Estimated by a model fitted to DFT

We ran estimated r²SCAN+rVV10 on an Ag(100)/Li3Sb(110) stack (remark: this method failed a lab check: work of separation) and found that its work of separation is 1.27 J/m².

We ran estimated r²SCAN+rVV10 on a VNi3(112)/Au(100) stack and found that its work of separation is 3.47 J/m².

When P-3m1 Co2AlSi2(0001) on Cmc21 WP2(111) is calculated with estimated r²SCAN+rVV10, the work of separation is 2.44 J/m².

We ran estimated r²SCAN+rVV10 on a SrRuO3(010)/Hf5Ge3(10-10) stack and found that its work of separation is 4.7 J/m².

When a Co2FeSi(100)/tetragonal YSi2(101) stack is calculated with estimated r²SCAN+rVV10, the work of separation is 3.94 J/m².

When a ZrRu(100)/TiIr3(100) stack is calculated with estimated r²SCAN+rVV10, the work of separation is 5.36 J/m².

We ran estimated r²SCAN+rVV10 on Ir(111) on Si-terminated Mo3Si(110) (remark: this method has passed no lab check, and failed one on pairs that react) and found that its work of separation is 4.87 J/m².

When a Co2AlSi2(01-11)/TiRu(111) stack is calculated with estimated r²SCAN+rVV10, the work of separation is 4.26 J/m².

When a Bi2Ru2O7(111)/In2Si2O7(010) stack is calculated with estimated r²SCAN+rVV10 (remark: this method failed a lab check: work of separation), the work of separation is 1.59 J/m².

We ran estimated r²SCAN+rVV10 on P-6m2 MoP(10-11) on P-3m1 SrMg2N2(0001) (remark: this method failed a lab check: work of separation) and found that its work of separation is 1.99 J/m².

When a RuB2(001)/PtAl(110) stack is calculated with estimated r²SCAN+rVV10, the work of separation is 3.9 J/m².

We ran estimated r²SCAN+rVV10 on a Ni2In3(01-11)/YZn(111) stack and found that its work of separation is 2.4 J/m².

We ran estimated r²SCAN+rVV10 on I4/mcm Cr5B3(001) on P4/mmm MnIr(112) and found that its work of separation is 5.35 J/m².

We ran estimated r²SCAN+rVV10 on a Ru5Si3(010)/AlB2(0001) stack and found that its work of separation is 4.24 J/m².

When Fm-3m Na2O(111) on I-42d CuInSe2(101) is calculated with estimated r²SCAN+rVV10, the work of separation is 0.39 J/m².

When a δ-NbN(100)/RuAl(111) stack is calculated with estimated r²SCAN+rVV10, the work of separation is 3.73 J/m².